- BiCuSe2 (Pnma, orthorhombic), point defect Se_i, under the most favorable growth conditions for the defect: ML-r²SCAN+rVV10 with HSE06 band edges (remark: further charges may be stable) formation energy with Fermi level in mid gap 1.83 eV
- ordered Ba3.5Sr0.5Ga2Te2Se5 (P-1, triclinic), point defect Sc_Ba: an ML model of the study of a defect (r²SCAN+rVV10, against HSE06's band edges, with one trapped carrier's self-interaction removed) (remark: further charges may be stable) defect's formation energy in mid-gap, under the growth that favours it 1.27 eV
- BaAl2S4 (P21/c), Al vacancy, in the growth that favours it most: ML-r²SCAN with HSE06 band edges (remark: further charges may be stable) formation energy with Fermi level in mid gap 1.25 eV
- Ag2Al2Se3Te (C2), Ti on Ag's site: an ML model of the study of a defect (r²SCAN, against HSE06's band edges) (remark: further charges may be stable) defect's formation energy in mid-gap, under the growth that favours it 1.80 eV
- SrY2O4 (Fd-3m, cubic), point defect Rb_Sr, under the most favorable growth conditions for the defect: ML-r²SCAN with HSE06 band edges (remark: further charges may be stable) formation energy with Fermi level in mid gap 0.48 eV
- Lu3ScGa4Se12 (I4/mmm, tetragonal), point defect Sc_i, under the most favorable growth conditions for the defect: ML-r²SCAN+rVV10 with HSE06 band edges (remark: further charges may be stable) formation energy with Fermi level in mid gap 1.06 eV
- Ag3Sn2Si3P6 (I-43m, cubic), point defect As_i, under the most favorable growth conditions for the defect: ML-r²SCAN with HSE06 band edges (remark: further charges may be stable) formation energy with Fermi level in mid gap 2.43 eV
- Ga2O3 (C2/m, monoclinic), point defect H_i: an ML model of the study of a defect (r²SCAN, against HSE06's band edges) (remark: further charges may be stable) defect's formation energy in mid-gap, under the growth that favours it -0.04 eV
- BiSb7Te12 (C2/m), interstitial H: an ML model of the study of a defect (r²SCAN+rVV10, against HSE06's band edges) (remark: further charges may be stable) defect's formation energy in mid-gap, under the growth that favours it 1.66 eV
- K2GeF6 (P-3m1), Al on Ge's site, in the growth that favours it most: ML-r²SCAN with HSE06 band edges (remark: further charges may be stable) formation energy with Fermi level in mid gap -0.69 eV
- Ag2CdSnSeTe3 (Cm), interstitial H, in the growth that favours it most: ML-r²SCAN+rVV10 with HSE06 band edges (remark: further charges may be stable) formation energy with Fermi level in mid gap 1.42 eV
- Sb2SiO5 (C2/c, monoclinic), point defect V_O, under the most favorable growth conditions for the defect: ML-r²SCAN with HSE06 band edges (remark: further charges may be stable) formation energy with Fermi level in mid gap 1.62 eV
- CaZr2WO8 (Ibam, orthorhombic), point defect Zr_W, under the most favorable growth conditions for the defect: ML-r²SCAN with HSE06 band edges (remark: further charges may be stable) formation energy with Fermi level in mid gap 1.28 eV
- AgBe2AlTe4 (I-42m, tetragonal), point defect Br_i: an ML model of the study of a defect (r²SCAN+rVV10, against HSE06's band edges) (remark: further charges may be stable) defect's formation energy in mid-gap, under the growth that favours it 2.94 eV
- SiC (P63mc), As on Si's site: an ML model of the study of a defect (r²SCAN, against HSE06's band edges) (remark: further charges may be stable) defect's formation energy in mid-gap, under the growth that favours it 1.60 eV
- Cu2AlBS4 (I-4, tetragonal), point defect N_S, under the most favorable growth conditions for the defect: ML-r²SCAN with HSE06 band edges (remark: further charges may be stable) formation energy with Fermi level in mid gap 2.16 eV
- NaYS2 (R-3m, rhombohedral), point defect V_S, under the most favorable growth conditions for the defect: ML-r²SCAN with HSE06 band edges (remark: further charges may be stable) formation energy with Fermi level in mid gap -0.28 eV
- ordered W0.5Mo0.5S2 (Amm2, orthorhombic), point defect S_i, under the most favorable growth conditions for the defect: ML-r²SCAN+rVV10 with HSE06 band edges (remark: further charges may be stable) formation energy with Fermi level in mid gap 3.01 eV
- CoP3 (Im-3, cubic), point defect N_P, under the most favorable growth conditions for the defect: ML-r²SCAN with HSE06 band edges (remark: further charges may be stable) formation energy with Fermi level in mid gap 2.76 eV
- CuZn2AlSe4 (I-42m, tetragonal), point defect F_i: an ML model of the study of a defect (r²SCAN, against HSE06's band edges, with one trapped carrier's self-interaction removed) (remark: further charges may be stable) defect's formation energy in mid-gap, under the growth that favours it 1.49 eV
- MgS (F-43m), F on S's site, in the growth that favours it most: ML-r²SCAN with HSE06 band edges (remark: further charges may be stable) formation energy with Fermi level in mid gap 0.67 eV
- Ag2HgGeTe2S2 (C2), Sb on Ge's site, in the growth that favours it most: ML-r²SCAN+rVV10 with HSE06 band edges (remark: further charges may be stable) formation energy with Fermi level in mid gap 0.72 eV
- MnYTeO6 (P-31c), Y on the Mn site, in the growth that favours it most: ML-r²SCAN with HSE06 band edges (remark: further charges may be stable) formation energy with Fermi level in mid gap 2.15 eV
- CsHf4O7N (P42/m, tetragonal), point defect O_i, under the most favorable growth conditions for the defect: ML-r²SCAN with HSE06 band edges (remark: further charges may be stable) formation energy with Fermi level in mid gap 2.18 eV